Formula  Space group  Method  Result
Au2CuSr  #166  ML-r2SCAN  plasma frequency 5.35 eV
AuPdSr4  #15  ML-r2SCAN+rVV10  plasma frequency 2.47 eV
Zn8Fe  #139  ML-r2SCAN  plasma frequency 5.63 eV
Au8Ga2Ge  C2/m  ML-r2SCAN  plasma frequency 5.59 eV
ZnNb2Zr2  #123  ML-r2SCAN  plasma frequency 4.88 eV
Ga7Ag2Sn3  #166  ML-r2SCAN  plasma frequency 6.72 eV
ZnTa  #123  ML-r2SCAN  plasma frequency 6.02 eV
PtRhFe6  #65  ML-r2SCAN  plasma frequency 5.41 eV
In5CrCa  #123  ML-r2SCAN, from the Fermi surface  mean plasma frequency 4.71 eV
Al2Ni3Si3  #59  ML-r2SCAN  plasma frequency 4.87 eV
CoNi2Si  #123  ML-r2SCAN  plasma frequency 2.37 eV
Cu17Pu2  #166  ML-r2SCAN  plasma frequency 2.93 eV